Within ML-r2SCAN+U, Cr2TeO6 [P-31m] is found to have an elastic constant C44 of 147.3 GPa.